Surrogate-model predictions

crystal, theory, remark, work of separation [J/m2]
rhombohedral Ti8C5(01-12)/δ-NbN(100), ML-estimated r2SCAN+rVV10, -, 4.51
Fm-3m Co2MnSn(111) on R-3m B(10-11), ML-estimated r2SCAN+rVV10, this method failed a lab check: work of separation, 4.25
tetragonal CuAu(101)/orthorhombic MgGeN2(010), ML-estimated r2SCAN+rVV10, this method failed a lab check: work of separation, 1.47
bcc W(100)/Chevrel-phase Mo3Te4(10-11), ML-estimated r2SCAN+rVV10, -, 2.63
rhombohedral La4Ti3O12(0001)/cubic CoAl2O4(111), ML-estimated r2SCAN+rVV10, -, 1.34
rhombohedral NaScO2(0001)/orthorhombic AlGaN2(100) [wurtzite (11-20)], ML-estimated r2SCAN+rVV10, -, 0.91
film of K(110) on VB(101), ML-estimated r2SCAN+rVV10, "this method has passed no lab check, and failed one on pairs that react", 1.17
P42/mnm GeO2(100) on Fm-3m KH(100), ML-estimated r2SCAN+rVV10, -, 0.44